Estimated by a model fitted to DFT

Q: What does surrogate HSE06 give for Mo migration by the interstitial mechanism in WS2 (P63/mmc) (bulk 2H, charge +1)?
A: The migration barrier is 1.28 eV.

Q: What does ML-HSE06 give for a vacancy–In defect pair (VHf–InHf) in baddeleyite-type HfO₂?
A: The binding energy (positive if they attract) (between neutral defects) is 0.8 eV.

Task: estimate the ML-predicted HSE06 result for a vacancy–K defect pair (VP–KGa) in zinc-blende GaP.
Answer: binding energy (positive if they attract) (between neutral defects) 3.14 eV

Q: What does ML-predicted HSE06 give for Ta on Zr's site next to interstitial vanadium (V, which isn't a vacancy) in monoclinic ZrO2 (P21/c) (remark: shallow levels aren't counted)?
A: The transition level above valence band (+1/0) is 4.27 eV.

Task: estimate the ML-estimated HSE06 result for a vacancy–C defect pair (VSi–CO) in low quartz (SiO₂) (remark: shallow levels aren't counted).
Answer: transition level above valence band (0/-1) 4.58 eV

Task: estimate the ML-estimated r2SCAN result for Bi migration by the vacancy mechanism in C (Fd-3m) (diamond-cubic, on C's site, paired with a vacancy of C, charge 0).
Answer: migration barrier 10.75 eV

Task: estimate the ML-HSE06 result for a vacancy–Lu defect pair (VGa–LuGa) in wurtzite GaN.
Answer: binding energy (positive if they attract) (Lu_Ga(0) + v_Ga(-2) → Lu_Ga–v_Ga(-2)) 0.51 eV

Q: What does estimated HSE06 give for a Li–Hf defect pair (Liᵢ–Hf_La) in hexagonal La₂O₃ (P-3m1, No. 164) (remark: shallow levels aren't counted)?
A: The transition level above valence band (0/-1) is 5.12 eV.

Q: What does ML-estimated HSE06 give for a Ni–Mg defect pair (Niᵢ–Mg_Sc) in cubic Sc₂O₃ (remark: shallow levels aren't counted)?
A: The transition level below conduction band (+2/+1) is 4.52 eV.

Task: estimate the ML-r2SCAN result for I migration by the vacancy mechanism in Ga2O3 (C2/m) (β-phase, on O's site, paired with a vacancy of O, charge +3).
Answer: migration barrier 2.47 eV

Task: estimate the ML-r2SCAN result for Br interstitial migration in rhombohedral LiTaO₃ (R3c, No. 161) (charge state +3).
Answer: migration barrier 2.12 eV

Q: What does estimated HSE06 give for a vacancy–Re defect pair (VC–ReC) in 4H-SiC?
A: The binding energy (positive if they attract) (Fermi level at the valence band's top) is -1.37 eV.